Estimated by a model fitted to DFT

With ML-estimated r2SCAN+rVV10, we obtain for F4̄3m BN(100) on top of F4̄3m BeSe(100) a separation work of 2.6 J m⁻².
With ML-estimated r2SCAN+rVV10, we obtain for Fm-3m Ag(110) on Pm-3m ScPd3(111) a separation work of 2.4 J m⁻².
With ML-estimated r2SCAN+rVV10, we obtain for Pm3̄n Nb₃Ge(100) on top of P1̄ HfZrO₄(001) [baddeleyite (001)] (remark: this method failed a lab check: work of separation) a separation work of 2.7 J m⁻².
With ML-estimated r2SCAN+rVV10, we obtain for P6₃/mmc Hf(101̄0) on top of Fm3̄m Au(100) a separation work of 4.1 J m⁻².
Calculations on I4/mmm Pt2Si(112) on Fm-3m PbS(100) with ML-estimated r2SCAN+rVV10 (remark: this method failed a lab check: work of separation) yield a separation work of 1.1 J m⁻².
With ML-estimated r2SCAN+rVV10, we obtain for P6₃/mmc Ti(101̄1) on top of Pca2₁ HfO₂(110) (remark: this method failed a lab check: work of separation) a separation work of 3.1 J m⁻².
Calculations on Pnma Ru₂Si(100) on top of Cmc2₁ Bi₂GeO₅(100) with ML-estimated r2SCAN+rVV10 (remark: this method failed a lab check: work of separation) yield a separation work of 2.7 J m⁻².
Calculations on Fd-3m HfMo2(100) on Fm-3m Rh(100) with ML-estimated r2SCAN+rVV10 yield a separation work of 5.8 J m⁻².
With ML-estimated r2SCAN+rVV10, we obtain for Sc(0001) bonded to SnO₂(100) (remark: this method failed a lab check: a work of adhesion's change between two substrates) an ideal work of separation (W_sep) of 6.1 J m⁻².
Calculations on P6₃/mmc Sm(0001) on top of P4₂/nmc ZrO₂(001) with ML-estimated r2SCAN+rVV10 (remark: this method failed a lab check: work of separation) yield a separation work of 1.9 J m⁻².
Calculations on Hf(0001) on CaF2(110) (fluorite structure) with ML-estimated r2SCAN+rVV10 (remark: this method failed a lab check: a work of adhesion's change between two substrates) yield an ideal work of separation (W_sep) of 1 J m⁻².
Calculations on P6₃/mmc La(0001) on top of P6₃/mcm Nb₅N₆(0001) with ML-estimated r2SCAN+rVV10 yield a separation work of 2.6 J m⁻².
With ML-estimated r2SCAN+rVV10, we obtain for Fm3̄m BaS(100) on top of Pnma Sr₃SiO(010) a separation work of 0.6 J m⁻².
With ML-estimated r2SCAN+rVV10, we obtain for R-3m LiPb(10-11) on R-3c Al2O3(01-12) (remark: this method failed a lab check: work of separation) a separation work of 1.6 J m⁻².
With ML-estimated r2SCAN+rVV10, we obtain for Fm-3m NdTe(100) on Pnnm OsAs2(101) (remark: this method failed a lab check: work of separation) a separation work of 1.8 J m⁻².
Calculations on Im3̄m Ta(110) on top of P3̄m1 HfSe₂(0001) with ML-estimated r2SCAN+rVV10 (remark: this method failed a lab check: work of separation) yield a separation work of 1.5 J m⁻².
With ML-estimated r2SCAN+rVV10, we obtain for Fm3̄m Ir(110) on top of P6₃mc BeO(112̄0) (remark: this method failed a lab check: work of separation) a separation work of 1.1 J m⁻².
With ML-estimated r2SCAN+rVV10, we obtain for R3̄m RbDyS₂(101̄1) on top of P3̄m1 CaZn₂As₂(101̄1) a separation work of 0.6 J m⁻².
Calculations on R3̄m NaLuS₂(101̄4) on top of Fddd Sc₂Te₃(001) with ML-estimated r2SCAN+rVV10 yield a separation work of 0.5 J m⁻².
With ML-estimated r2SCAN+rVV10, we obtain for Sc(0001) bonded to MoC(101̄1) (remark: this method has passed no lab check, and failed one on pairs that react) an ideal work of separation (W_sep) of 3.8 J m⁻².
Calculations on P6/mmm ThIr₅(101̄0) on top of Pmmn Cu₃Al(001) with ML-estimated r2SCAN+rVV10 yield a separation work of 4.3 J m⁻².
With ML-estimated r2SCAN+rVV10, we obtain for I4/mmm VNi₃(101) on top of Pm3̄m Ni₃Si(111) a separation work of 4.7 J m⁻².
With ML-estimated r2SCAN+rVV10, we obtain for Pnma NiSi(001) on Fm-3m BaS(100) (remark: this method failed a lab check: work of separation) a separation work of 1 J m⁻².
Calculations on P4/mmm CuAu(110) on top of P2₁/m Ta₂Se₃(101̄) with ML-estimated r2SCAN+rVV10 yield a separation work of 0.9 J m⁻².